{"compound": "BaS₃(001) [P-42₁m] on top of TiO₂(100) [P4₂/mnm]", "method": "ML-r²SCAN+rVV10", "remark": "this method failed a lab check", "ideal work of separation (W_sep) [J m-2]": 0.45}
{"compound": "NiSi₂(111) [Fm-3m] on top of CoAl(110) [Pm-3m]", "method": "ML-r²SCAN+rVV10", "remark": "this method failed a lab check", "ideal work of separation (W_sep) [J m-2]": 3.06}
{"compound": "SrBiO₃(10-1) [P2₁/c] on top of Si(100) [Fd-3m]", "method": "ML-r²SCAN+rVV10", "remark": "this method failed a lab check", "ideal work of separation (W_sep) [J m-2]": 3.12}
{"compound": "F-43m InSb(111)B on P41212 TeO2(100)", "method": "ML-r²SCAN+rVV10", "remark": "this method failed a lab check", "ideal work of separation (W_sep) [J m-2]": 0.69}
{"compound": "Fm-3m Rh(110) on F-43m CdSe(110)", "method": "ML-r²SCAN+rVV10", "remark": "this method failed a lab check", "ideal work of separation (W_sep) [J m-2]": 2.17}
{"compound": "LaNi₂(100) [Fd-3m] on top of AgInSe₂(101) [I-42d]", "method": "ML-r²SCAN+rVV10", "remark": "this method failed a lab check", "ideal work of separation (W_sep) [J m-2]": 2.23}
{"compound": "TaSi₂(0001) [P6₄22] on top of Bi₂Se₃(0001) [R-3m]", "method": "ML-r²SCAN+rVV10", "remark": "this method failed a lab check", "ideal work of separation (W_sep) [J m-2]": 1.03}
{"compound": "CdZnTe₂(100) [P-4m2] [zincblende (110)] on top of HfSe₃(101) [P2₁/m], fit 2", "method": "ML-r²SCAN+rVV10", "remark": "this method failed a lab check", "ideal work of separation (W_sep) [J m-2]": 0.23}
{"compound": "Tc(0001) [P6₃/mmc] on top of Al₄C₃(0001) [R-3m]", "method": "ML-r²SCAN+rVV10", "remark": "this method failed a lab check", "ideal work of separation (W_sep) [J m-2]": 2.09}
{"compound": "CdS(10-10) [P6₃mc] on top of CdGeAs₂(100) [I-42d]", "method": "ML-r²SCAN+rVV10", "remark": "this method failed a lab check", "ideal work of separation (W_sep) [J m-2]": 0.63}
{"compound": "GdTaO₄(001) [P2/c] on top of Ba₂OTe(001) [P4/nmm]", "method": "ML-r²SCAN+rVV10", "remark": "this method failed a lab check", "ideal work of separation (W_sep) [J m-2]": 0.57}
{"compound": "Al₅C₃N(0001) [P6₃/mmc] on top of Te₄O₉(0001) [R-3]", "method": "ML-r²SCAN+rVV10", "remark": "this method failed a lab check", "ideal work of separation (W_sep) [J m-2]": 0.67}